Sc2TiO5 (space group Pnma), (203) surface; ML-r²SCAN; surface energy 0.97 J/m2
Sb2OTe2 (space group C2/m); ML-r2SCAN+rVV10; electron effective mass 0.249 m_e
amorphous 74.2TiO2-12.4Nb2O5-13.5ZnO (mol%); ML-r2SCAN+rVV10 (remark: a learned potential made the glass); density 4.29 g/cm³
Sb3Mg4Ge(101) surface (space group I4/mmm); ML-r²SCAN; surface energy 0.43 J/m2
BaSrMgRh (space group R3m); ML-r²SCAN; shear modulus 7.0 GPa
SrO(001) (rock salt type) with a Mo(110) overlayer; ML-r2SCAN+rVV10 with HSE06 band edges; electron barrier 1.54 eV
Mg2AlSbO6 (space group R-3); ML-HSE; estimated band gap 5.27 eV
amorphous 44ZnO-43TiO2-13ZrO2 (mol%); ML-r2SCAN+rVV10 (remark: a learned potential made the glass); density 4.84 g/cm³